## Cu4Ga3AlSe8 (P-4, no. 81)
ML-r²SCAN+rVV10 results
mean κ_lat at room temperature with no phonon–isotope scattering (r2SCAN phonon BTE): 7 W m-1 K-1

## BaY3Ag7S9 (R-3m), at 300 K
ML-r²SCAN+rVV10 results
isotopically pure lattice thermal conductivity: 0.6 W m-1 K-1

## ordered MgSe0.5S0.5 (P3m1, no. 156)
ML-r²SCAN+rVV10 results
mean κ_lat at room temperature with no phonon–isotope scattering (r2SCAN phonon BTE): 20 W m-1 K-1

## TlNbW2Se6 (P-62m, no. 189), temperature: 300
ML-r²SCAN+rVV10 results
mean κ_lat at room temperature with no phonon–isotope scattering (r2SCAN phonon BTE): 5 W m-1 K-1

## TaSbO5 (P21/m), at 300 K
ML-r²SCAN+U results
isotopically pure lattice thermal conductivity: 13 W m-1 K-1

## CaAl2Te4 (I-4)
ML-r²SCAN results
mean κ_lat at room temperature with no phonon–isotope scattering (r2SCAN phonon BTE): 0.7 W m-1 K-1

## RbFeHfS3 (P-1, no. 2), at 300 kelvin
ML-r²SCAN+rVV10 results
isotopically pure lattice thermal conductivity: 2.4 W m-1 K-1

## MgZnBe2Se4 (Pmn21), temperature: 300
ML-r²SCAN results
mean κ_lat at room temperature with no phonon–isotope scattering (r2SCAN phonon BTE): 15 W m-1 K-1

## RaCdSiS4 (Ama2, no. 40), temperature: 300
ML-r²SCAN results
mean κ_lat at room temperature with no phonon–isotope scattering (r2SCAN phonon BTE): 1.4 W m-1 K-1

## Tl6SBr4 (P4/mnc), temperature: 300
ML-r²SCAN+rVV10 results
mean κ_lat at room temperature with no phonon–isotope scattering (r2SCAN phonon BTE): 0.4 W m-1 K-1

## sodium zinc antimonide (Pbca, no. 61)
ML-r²SCAN+rVV10 results
mean κ_lat at room temperature with no phonon–isotope scattering (r2SCAN phonon BTE): 1.5 W m-1 K-1

## Sr3CaPb4Se8 (I4_1/amd, no. 141), at 300 kelvin
ML-r²SCAN results
isotopically pure lattice thermal conductivity: 1.7 W m-1 K-1

## Gd8Ga7AlO24 (P-1), at 300 K
ML-r²SCAN results
isotopically pure lattice thermal conductivity: 5 W m-1 K-1

## Li3Ag6Sb2AsS12 (P1, no. 1), at 300 kelvin
ML-r²SCAN results
isotopically pure lattice thermal conductivity: 0.4 W m-1 K-1

## MgMo2Se7 (P21/c), at 300 K
ML-r²SCAN results
isotopically pure lattice thermal conductivity: 2.3 W m-1 K-1

## neodymium(III) selenide (P6_1, no. 169), at 300 kelvin
ML-r²SCAN results
isotopically pure lattice thermal conductivity: 1.2 W m-1 K-1